Eu2GeSi2O7 (P-421m, tetragonal), for T = 300 K
functional: ML-r2SCAN+U
frequency below which phonons contribute 50% of κ_L: 38 cm^-1

NH4CsF2 (Pnma, orthorhombic), for T = 300 K
functional: ML-r²SCAN
frequency below which phonons contribute 50% of κ_L: 41 cm^-1

SnSiO3 (P21/c, monoclinic), for T = 300 K
functional: ML-r2SCAN+U
frequency below which phonons contribute 50% of κ_L: 42 cm^-1

BaNbF7 (P-1, triclinic), for T = 300 K
functional: ML-r²SCAN
frequency below which phonons contribute 50% of κ_L: 50 cm^-1

K3PuSi2O7 (P1, triclinic), for T = 300 K
functional: ML-r2SCAN+U
frequency below which phonons contribute 50% of κ_L: 40 cm^-1

Sr3Al2As4 (C2/c), at 300 K
functional: ML-r2SCAN+rVV10
frequency below which phonons contribute 50% of κ_L: 40 cm^-1

AgCd2GaTe4 (I-42m, tetragonal), for T = 300 K
functional: ML-r2SCAN+rVV10
frequency below which phonons contribute 50% of κ_L: 20 cm^-1

Cs2Li6Sb2Te (R3, rhombohedral), for T = 300 K
functional: ML-r²SCAN
frequency below which phonons contribute 50% of κ_L: 31 cm^-1

Ba3Sr7SeS9 (Immm, orthorhombic), for T = 300 K
functional: ML-r2SCAN+rVV10
frequency below which phonons contribute 50% of κ_L: 45 cm^-1

Na2BaSiO4 (Pna21, orthorhombic), for T = 300 K
functional: ML-r2SCAN+U
frequency below which phonons contribute 50% of κ_L: 45 cm^-1

Ba2Ca2P2O (I4/mmm, tetragonal), for T = 300 K
functional: ML-r2SCAN+rVV10
frequency below which phonons contribute 50% of κ_L: 43 cm^-1

Gd3NiBS7 (P63, hexagonal), for T = 300 K
functional: ML-r²SCAN
frequency below which phonons contribute 50% of κ_L: 38 cm^-1

Mn2FeCuO6 (P1, triclinic), for T = 300 K
functional: ML-r2SCAN+U
frequency below which phonons contribute 50% of κ_L: 80 cm^-1

CsIn2GaSb2Te2 (I-4m2, tetragonal), for T = 300 K
functional: ML-r2SCAN+rVV10
frequency below which phonons contribute 50% of κ_L: 34 cm^-1

MgRaMnF6 (P42nm, tetragonal), for T = 300 K
functional: ML-r2SCAN+U
frequency below which phonons contribute 50% of κ_L: 41 cm^-1

LiLa4AgC4N8F6 (R-3m, rhombohedral), for T = 300 K
functional: ML-r²SCAN
frequency below which phonons contribute 50% of κ_L: 49 cm^-1

MgCuP (Pnma, orthorhombic), for T = 300 K
functional: ML-r²SCAN
frequency below which phonons contribute 50% of κ_L: 54 cm^-1

CdBe4Te4S (Imm2, orthorhombic), for T = 300 K
functional: ML-r2SCAN+rVV10
frequency below which phonons contribute 50% of κ_L: 44 cm^-1

PbBa3(P2O7)2 (P21/c), at 300 K
functional: ML-r2SCAN+U
frequency below which phonons contribute 50% of κ_L: 33 cm^-1

Sr2TiZrO6 (Fm-3m, cubic), for T = 300 K
functional: ML-r²SCAN
frequency below which phonons contribute 50% of κ_L: 200 cm^-1

RbInSe2 (P3m1, trigonal), for T = 300 K
functional: ML-r²SCAN
frequency below which phonons contribute 50% of κ_L: 44 cm^-1

MgV17As7O49 (Pc), at 300 K
functional: ML-r2SCAN+U
frequency below which phonons contribute 50% of κ_L: 69 cm^-1

Ca2Si3O8 (P21/c, monoclinic), for T = 300 K
functional: ML-r²SCAN
frequency below which phonons contribute 50% of κ_L: 64 cm^-1

MnThS4 (C2/m, monoclinic), for T = 300 K
functional: ML-r2SCAN+rVV10
frequency below which phonons contribute 50% of κ_L: 42 cm^-1

Mg2ZnS3 (Imm2, orthorhombic), for T = 300 K
functional: ML-r2SCAN+rVV10
frequency below which phonons contribute 50% of κ_L: 54 cm^-1

Sr2MgN2 (C2, monoclinic), for T = 300 K
functional: ML-r²SCAN
frequency below which phonons contribute 50% of κ_L: 51 cm^-1

Rb3Tl2In3WSe10 (Pmmn), at 300 K
functional: ML-r2SCAN+rVV10
frequency below which phonons contribute 50% of κ_L: 21 cm^-1

U3Bi8TeO24 (P21/c, monoclinic), for T = 300 K
functional: ML-r2SCAN+U
frequency below which phonons contribute 50% of κ_L: 35 cm^-1

Ca2MnAs2 (Cmc21, orthorhombic), for T = 300 K
functional: ML-r²SCAN
frequency below which phonons contribute 50% of κ_L: 51 cm^-1

Mo4OCl6 (R-3, rhombohedral), for T = 300 K
functional: ML-r²SCAN
frequency below which phonons contribute 50% of κ_L: 28 cm^-1

NH4CdBr3 (Pnma, orthorhombic), for T = 300 K
functional: ML-r2SCAN+rVV10
frequency below which phonons contribute 50% of κ_L: 30 cm^-1

Ba3Co2MoO9 (P63/mmc, hexagonal), for T = 300 K
functional: ML-r2SCAN+U
frequency below which phonons contribute 50% of κ_L: 59 cm^-1